Machine-learning estimates, not calculations

With ML-estimated r2SCAN+rVV10, we obtain for Im-3m Nb(110) on R-3m RbDyS2(11-20) (remark: this method failed a lab check: work of separation) a separation work of 1.68 J m⁻².
With ML-estimated r2SCAN+rVV10, we obtain for CaHCl(001) [P4/nmm] with a PtGe2(110) [Pnnm] overlayer (remark: this method failed a lab check: work of separation) a separation work of 0.24 J m⁻².
Calculations on Fm-3m MnS(100) on Ibam Ba2ZnSb2(010) with ML-estimated r2SCAN+rVV10 yield a separation work of 0.72 J m⁻².
With ML-estimated r2SCAN+rVV10, we obtain for P-4m2 AlInP2(100) [zincblende (110)] on Pnma Sb2Se3(100) a separation work of 0.43 J m⁻².
With ML-estimated r2SCAN+rVV10, we obtain for Mo(110) [Im-3m] with a Ta5B6(111) [Cmmm] overlayer a separation work of 4.8 J m⁻².
With ML-estimated r2SCAN+rVV10, we obtain for Cu2GeTe3(101) [Imm2] with a TiSi(001) [Pnma] overlayer a separation work of 1.72 J m⁻².
With ML-estimated r2SCAN+rVV10, we obtain for Pbcn BiVO4(010) on P42/nmc HfO2(001) a separation work of 1.5 J m⁻².
With ML-estimated r2SCAN+rVV10, we obtain for Cs2ZrCl6(110) [Fm-3m] with an InF3(10-14) [R-3c] overlayer a separation work of 0.57 J m⁻².
Calculations on ZrSiO4(100) [I41/amd] with a Co2FeAl(111) [Fm-3m] overlayer with ML-estimated r2SCAN+rVV10 (remark: this method failed a lab check: work of separation) yield a separation work of 1.27 J m⁻².
Calculations on I-42d CuInS2(101) on Cmcm KCuO2(110) with ML-estimated r2SCAN+rVV10 yield a separation work of 0.69 J m⁻².
With ML-estimated r2SCAN+rVV10, we obtain for AlSb(110) [F-43m] with a W(110) [Pm-3n] overlayer (remark: this method failed a lab check: work of separation) a separation work of 2.67 J m⁻².
Calculations on Ni3C(01-12) [R-3c] with a Pd5B2(201) [C2/c] overlayer with ML-estimated r2SCAN+rVV10 yield a separation work of 4.09 J m⁻².